ordered Hg₀.₅Cd₀.₅Cl₂ (No. 115); ML-r²SCAN+rVV10; electron effective mass: 0.4 m_0
Be(0001) on MgTiO3(10−14) (ilmenite structure); ML-r²SCAN+rVV10 with HSE06 band edges; Schottky barrier Φn: 1.0 eV
Ce2WMoN6 (P21/c); ML-r²SCAN; bulk modulus B0: 239 GPa
Sc2S3 (Fddd), F on S's site; an ML model of the study of a defect (r²SCAN, against HSE06's band edges, with one trapped carrier's self-interaction removed) (remark: further charges may be stable); ΔEf of the defect at midgap under optimal growth conditions for its formation: 0.1 eV
a-Zn₀.₇₃In₀.₁₄Al₀.₁₃O₁.₁₃₅; ML-r²SCAN+rVV10 (remark: a learned potential made the glass); formation energy: -1.8 eV/atom
Mo₃₅H₃₀BrFAs₄O₄ (No. 1); ML-HSE; predicted E_gap: 0.5 eV
Sn5BiSb4 (I4/mmm), (100) surface; ML-r²SCAN+rVV10; surface energy σ: 0.5 J/m^2
ZnCrTiSe3S (P4/nmm); ML-r²SCAN+rVV10; predicted E_gap: 0.0 eV
Ni₃CdSb₂O₉ (No. 2); ML-HSE; electronic part of the relative permittivity (εel): 4.2
Ba₂Y₂(B₂O₅)(BO₃)₂(101) slab (No. 15), from the bulk band edges; ML-HSE; IP: 6.8 eV
ZrN(100)/BaSiO₃(001) stack; ML-r²SCAN+rVV10 with HSE06 band edges (remark: this method failed a lab check); Schottky barrier Φn: 0.6 eV
MgAuScO3 (R-3m); ML-r²SCANh; electronic part of the relative permittivity (εel): 5.1
K2Rb3Tc5O20 (P2), O vacancy; ML-DD-RSH-CAM (remark: further charges may be stable); (+1/0) level relative to the valence band maximum: 4.7 eV
Ag (No. 217), dilute solid solution of lanthanum; ML-r²SCAN; heat of solution with respect to the pure elemental solute: -0.2 eV
Cu₂InGaSe₄ (No. 82), vacancy on the Cu sublattice, in the growth environment that most promotes this defect; ML-r²SCAN with HSE06 band edges (remark: further charges may be stable); defect formation enthalpy with the Fermi energy at midgap: 0.0 eV
La₁₃VGe₃S₁₃ (No. 139); ML-HSE; predicted E_gap: 0.0 eV